{"formula": "a-Ga11Ge48Se41", "xc": "ML-HSE06", "remark": "a learned potential made the glass", "estimated bandgap energy with band tails omitted [eV]": 1.73}
{"formula": "amorphous SiO2 with a Sc3Cu metal gate", "xc": "ML-r2SCAN", "remark": "a learned potential made the glass; this method failed a lab check", "Φm,eff [eV]": 3.36}
{"formula": "Ca in Ta at 550 K", "xc": "ML-r2SCAN", "free energy change per solute atom on segregation from the bulk to grain boundaries [eV]": -1.18}
{"formula": "Al2GeO5", "sg": "P-1, no. 2", "case": "interstitial F (F_i)", "xc": "an ML model of the study of a defect (r2SCAN, against HSE06's band edges, with one trapped carrier's self-interaction removed)", "remark": "further charges may be stable", "mid-gap defect formation energy in the most favourable chemical-potential limit [eV]": 4.25}
{"formula": "Ag3GaY3BS9", "sg": "P-1, no. 2", "xc": "ML-r2SCAN", "direction-averaged phonon thermal conductivity of the isotopically pure crystal at room temperature from the Boltzmann transport equation with r2SCAN [W/mK]": 0.62}
{"formula": "Cd(10-10)/monolayer SnSe contact", "xc": "ML-r2SCAN+rVV10 with HSE06 band edges", "remark": "this method failed a lab check", "n-type SBH [eV]": 0.65}
{"formula": "CuGaOS", "sg": "Cc", "xc": "ML-r2SCAN", "direction-averaged phonon thermal conductivity of the isotopically pure crystal at room temperature from the Boltzmann transport equation with r2SCAN [W/mK]": 4.8}
{"formula": "As2O5(101) [P2_12_12_1]/CaZn2P2(0001) [P-3m1] heterointerface", "xc": "ML-r2SCAN+rVV10 with HSE06 band edges", "valence-band offset (film minus the substrate) [eV]": -3.12}
{"formula": "R-3m PdCoO2(01-12) on Pm-3m TlBr(110)", "xc": "ML-r2SCAN+rVV10 with HSE06 band edges", "remark": "this method failed a lab check", "n-type SBH [eV]": 0.31}
{"formula": "CrGaO3", "sg": "Pnma, no. 62", "xc": "ML-r2SCAN+U and HSE06", "total (electronic + ionic) dielectric constant": 14.5}
{"formula": "Sn", "sg": "I41/amd", "case": "dilute Mn solute", "xc": "ML-r2SCAN", "solution energy relative to the elemental solute [eV]": 0.54}
{"formula": "F-43m InAs(110) on Cmcm VB(010)", "xc": "ML-r2SCAN+rVV10", "remark": "this method failed a lab check", "interface separation energy [J m⁻²]": 2.74}
{"formula": "TiFe3AgTe13Mo6", "sg": "F-43m, no. 216", "xc": "ML-r2SCAN+rVV10", "formation energy from the elements [eV/atom]": -0.22}
{"formula": "In3BiPd2S8 (31-1)", "sg": "C2/m, no. 12", "xc": "ML-r2SCAN", "E_surf [J m⁻²]": 0.42}
{"formula": "Sr8P5H", "sg": "I-4, no. 82", "xc": "ML-r2SCAN+rVV10", "electron effective mass m* [m₀]": 1.75}
{"formula": "amorphous HfO2 with a Cr3Y metal gate", "xc": "ML-r2SCAN", "remark": "a learned potential made the glass", "rigid work of separation [J m⁻²]": 3.41}
{"formula": "SiGe (Ge fraction 0.21875)/SiGe (Ge fraction 0.15625) heterojunction, (001) orientation, at the in-plane lattice constant of Si0.5Ge0.5", "xc": "ML-HSE06+SOC", "remark": "this method failed a lab check", "valence-band offset (first layer minus the second layer) [eV]": 0.03}
{"formula": "TiO2", "sg": "P21/c", "case": "N on O's site, in the growth that favours it most", "xc": "ML-r2SCAN with HSE06 band edges", "remark": "further charges may be stable", "formation energy ΔEf with the Fermi level at the center of the bandgap [eV]": 2.41}
{"formula": "RbTmO2(10-14) [R-3m] deposited on CaSe(100) [Fm-3m]", "xc": "ML-r2SCAN+rVV10", "remark": "this method failed a lab check", "interface separation energy [J m⁻²]": 0.58}
{"formula": "Cu5Li2Si4O14", "sg": "P-1, no. 2", "xc": "ML-r2SCANh", "electronic contribution to the dielectric constant": 3.12}
{"formula": "Si0.625Ge0.375/In0.0625Ga0.9375As0.6875P0.3125 on Si0.90625Ge0.09375(001)", "xc": "ML-HSE06+SOC", "remark": "this method failed a lab check", "conduction-band offset (second layer minus the first layer) [eV]": 0.28}
{"formula": "amorphous Al2O3 with an AlMo metal gate, with 4.5 O/nm² at the interface", "xc": "ML-r2SCAN", "remark": "a learned potential made the glass", "rigid work of separation [J m⁻²]": 2.33}
{"formula": "PbI2", "sg": "R-3m", "case": "interstitial S", "xc": "an ML model of the study of a defect (r2SCAN+rVV10, against HSE06's band edges)", "remark": "further charges may be stable", "mid-gap defect formation energy in the most favourable chemical-potential limit [eV]": 1.52}
{"formula": "AlZn3Ta2", "sg": "P6_3/mmc, no. 194", "xc": "ML-r2SCAN", "K0 [GPa]": 168}
{"formula": "ordered AgInTe0.5S1.5", "sg": "C2, no. 5", "case": "Ba-on-Ag substitution (Ba_Ag)", "xc": "ML-r2SCAN+rVV10 with HSE06 band edges", "remark": "further charges may be stable", "(+1/0) defect level above the top of the valence band [eV]": 1.29}
{"formula": "ordered Ba0.5Sr0.5ZrAs2 (310)", "sg": "C2/m, no. 12", "xc": "ML-r2SCAN+rVV10", "E_surf [J m⁻²]": 0.68}
{"formula": "a-Ga20Ge47Se33", "xc": "an ML model of a learned potential", "density [g/cm3]": 4.77}
{"formula": "Al2InSb3 (110)", "sg": "Cmc2_1, no. 36", "xc": "ML-r2SCAN+rVV10", "IP [eV]": 5.04}
{"formula": "Ru(0001)/LiTaO3(11−20) stack", "xc": "ML-r2SCAN+rVV10 with HSE06 band edges", "n-type SBH [eV]": 1.68}
{"formula": "amorphous Zr95Nb5 oxide", "xc": "ML-r2SCAN+rVV10", "remark": "a learned potential made the glass", "energy of formation from the elements [eV/atom]": -3.62}
{"formula": "AlGaAs (Al fraction 0.0625)/AlAsP (P fraction 0.9375) heterojunction, (110) orientation, at the in-plane lattice constant of GaAs", "xc": "ML-HSE06+SOC", "remark": "this method failed a lab check", "conduction-band offset (second layer minus the first layer) [eV]": -0.23}
{"formula": "a-Ge0.7Sc0.3O1.85", "xc": "ML-r2SCAN", "remark": "a learned potential made the glass", "form. energy [eV/atom]": -2.48}